Rough figures, taken from calculations and perturbed at random

Task: estimate the approximate hybrid DFT (HSE06) result for a Ge_Ga-N_O pair in β-Ga2O3 (C2/m, monoclinic) (remark: Ge_Ga–N_O(+5) is lower with its parts further apart; Ge_Ga–N_O(+5) may not be converged; the host may rearrange around Ge_Ga–N_O(+3)).
Answer: transition level above valence band (+5/+3) 0.6 eV

Q: What does approximate hybrid DFT (HSE06) give for Al on Ti's site next to N on O's site in anatase TiO2 (I41/amd) (remark: Al_Ti–N_O(+6) may not be converged)?
A: The transition level above valence band (+6/+4) is 2.15 eV.

Task: estimate the approximate hybrid DFT (HSE06) result for Cu diffusing interstitially in zinc-blende CdTe (q=+1).
Answer: migration barrier (in all three dimensions) 0.62 eV

Task: estimate the approximate hybrid DFT (HSE06) result for a F_O-V_O pair in theta-Al2O3 (remark: at or just beyond a band edge in HSE06).
Answer: transition level above valence band (-1/-2) 7.19 eV

Task: estimate the approximate hybrid DFT (HSE06) result for Be on B's site next to C on N's site in h-BN (P63/mmc).
Answer: binding energy (positive if they attract) (between neutral defects) -0.06 eV

Task: estimate the approximate hybrid DFT (HSE06) result for a V_Zn-H_i pair in wurtzite ZnO.
Answer: binding energy (positive if they attract) (v_Zn(-1) + H_i(+1) → v_Zn–H_i(0)) 2.39 eV

Q: What does approximate hybrid DFT (HSE06) give for a N_O-Sr_La pair in hexagonal La2O3 (P-3m1, trigonal) (remark: N_O–Sr_La(+6) may not be converged; the host may rearrange around N_O(+7); N_O(+7) may not be converged)?
A: The binding energy (positive if they attract) (N_O(+7) + Sr_La(-1) → N_O–Sr_La(+6)) is 1.12 eV.

Q: What does approximate hybrid DFT (HSE06) give for a Cl_S-Nb_W pair in 2H-WS2 (P63/mmc, hexagonal)?
A: The binding energy (positive if they attract) (between neutral defects) is 1.57 eV.

Task: estimate the approximate hybrid DFT (HSE06) result for an Au_Si-N_Si pair in Si-I.
Answer: binding energy (positive if they attract) (Au_Si(-1) + N_Si(0) → Au_Si–N_Si(-1)) 1.75 eV

Q: What does approximate hybrid DFT (HSE06) give for a Ge_C-P_C pair in cubic diamond (C) (remark: at or just beyond a band edge in HSE06)?
A: The transition level above valence band (0/-1) is 5.77 eV.

Q: What does approximate hybrid DFT (HSE06) give for Al on Hf's site next to Si on Hf's site in monoclinic HfO2 (P21/c)?
A: The binding energy (positive if they attract) (between neutral defects) is 0.82 eV.

Task: estimate the approximate DFT (r2SCAN) result for the Ti–vacancy pair moving on the Ta sublattice in rock-salt TaC (remark: The lowest form has the vacancy as far from the guest as the definition allows, so they may repel, and be kept together only by the definition).
Answer: migration barrier (in all three dimensions) 5.67 eV

Q: What does approximate hybrid DFT (HSE06) give for Si on Ga's site next to interstitial N in wurtzite GaN (P63mc)?
A: The transition level above valence band (+2/+1) is 0.88 eV.

Q: What does approximate hybrid DFT (HSE06) give for a C_O-Ti_Hf pair in ordered Hf0.5Zr0.5O2 (Pc, monoclinic) (ordered alloy) (remark: some electrons of C_O–Ti_Hf(-3) may be the host's own)?
A: The transition level below conduction band (-2/-3) is 0.59 eV.

Q: What does approximate DFT (r2SCAN) give for P diffusing interstitially in wurtzite BeO (q=-1)?
A: The migration barrier (in all three dimensions) is 1.5 eV.

Q: What does approximate hybrid DFT (HSE06) give for a Ga_As-Si_As pair in ZB GaAs?
A: The binding energy (positive if they attract) (Ga_As(-1) + Si_As(-1) → Ga_As–Si_As(-2)) is -0.33 eV.

Task: estimate the approximate hybrid DFT (HSE06) result for an O_N-Sc_Al pair in w-AlN.
Answer: binding energy (positive if they attract) (O_N(+1) + Sc_Al(0) → O_N–Sc_Al(+1)) 0.65 eV

Q: What does approximate hybrid DFT (HSE06) give for a V_Mg-H_i pair in rock-salt MgO?
A: The transition level above valence band (+1/0) is 0.19 eV.

Task: estimate the approximate hybrid DFT (HSE06) result for Hf on Ge's site next to interstitial H in α-quartz GeO2 (P3121) (remark: the host may rearrange around Hf_Ge–H_i(-1)).
Answer: transition level above valence band (+1/-1) 4.37 eV

Task: estimate the approximate hybrid DFT (HSE06) result for a Se_S-V_Mo pair in molybdenite (MoS2) (P63/mmc, hexagonal) (remark: Se_S–v_Mo(-3) may not be converged; v_Mo(-3) may not be converged).
Answer: binding energy (positive if they attract) (Se_S(0) + v_Mo(-3) → Se_S–v_Mo(-3)) 0.05 eV

Task: estimate the approximate hybrid DFT (HSE06) result for a V_Si-O_i pair in β-Si3N4 (P63/m, hexagonal) (remark: v_Si–O_i(-2) can rearrange into a lower defect; v_Si–O_i can rearrange into a lower defect).
Answer: transition level above valence band (-2/-3) 3.35 eV

Task: estimate the approximate DFT (r2SCAN) result for the Ge–vacancy pair moving on the Zr sublattice in monoclinic ZrO2 (q=-4).
Answer: migration barrier (along [0 0 1]) 2.19 eV

Task: estimate the approximate hybrid DFT (HSE06) result for a N_Se-N_Se pair in 2H-WSe2.
Answer: binding energy (positive if they attract) (between neutral defects) 0.36 eV

Task: estimate the approximate hybrid DFT (HSE06) result for a C_Si-Sn_Ge pair in zinc-blende Si0.5Ge0.5 (ordered alloy) (remark: C_Si–Sn_Ge(0) can rearrange into a lower defect; C_Si(0) can rearrange into a lower defect; Sn_Ge(0) can rearrange into a lower defect).
Answer: binding energy (positive if they attract) (C_Si(0) + Sn_Ge(0) → C_Si–Sn_Ge(0)) 0.61 eV

Q: What does approximate hybrid DFT (HSE06) give for O on C's site next to a vacancy of C in 3C-SiC (F-43m)?
A: The binding energy (positive if they attract) (O_C(+2) + v_C(0) → O_C–v_C(+2)) is 1.76 eV.

Q: What does approximate hybrid DFT (HSE06) give for a Bi_Ge-P_Ge pair in diamond-cubic Ge (Fd-3m, cubic)?
A: The binding energy (positive if they attract) (between neutral defects) is 0.23 eV.

Task: estimate the approximate DFT (r2SCAN) result for the Hf–vacancy pair moving on the Ga sublattice in zinc-blende GaSb (q=-2) (remark: At the lowest form or the saddle a carrier is only weakly bound, and spreads over much of the supercell).
Answer: migration barrier (in all three dimensions) 1.83 eV

Q: What does approximate DFT (r2SCAN) give for the Sn–vacancy pair moving on the Al sublattice in fcc Al?
A: The migration barrier (in all three dimensions) is 0.92 eV.

Task: estimate the approximate hybrid DFT (HSE06) result for a Li_Zn-V_Zn pair in sphalerite ZnSe (remark: Li_Zn–v_Zn can rearrange into a lower defect).
Answer: binding energy (positive if they attract) (Li_Zn(-1) + v_Zn(-2) → Li_Zn–v_Zn(-3)) -0.59 eV

Q: What does approximate hybrid DFT (HSE06) give for a B_Si-Si_Hf pair in zircon-type HfSiO4?
A: The binding energy (positive if they attract) (B_Si(-1) + Si_Hf(-1) → B_Si–Si_Hf(-2)) is 0.28 eV.

Q: What does approximate hybrid DFT (HSE06) give for O migration by the interstitial mechanism in CaF2 (Fm-3m) (fluorite-type, charge 0)?
A: The migration barrier (in all three dimensions) is 0.25 eV.

Task: estimate the approximate hybrid DFT (HSE06) result for a Sn_Ga-V_Ga pair in ZnGaInO4 (P2/m, monoclinic) (ordered alloy) (remark: the host may rearrange around Sn_Ga–v_Ga(+1)).
Answer: transition level above valence band (+1/-2) 1.6 eV